Estimated by a model fitted to DFT

formula, symmetry, case, method, result
HfO2, P21/c, "interstitial Pd diffusion, monoclinic, charge 0", ML-estimated HSE06, migration energy 2.32 eV
wurtzite AlN, -, Li-on-Al substitution next to the Fe-on-Al substitution, surrogate HSE06, neutral binding energy 0.4 eV